Machine-learning estimates for real and hypothetical materials (not calculations):

formula & symmetry & case & method & solution energy relative to the elemental solute [eV] \\
\hline
Au & - & dilute Sn impurity & ML-r2SCAN meta-GGA & 0.1 \\
Pd & Fm-3m & dilute Co solute & ML-r2SCAN meta-GGA & -0.1 \\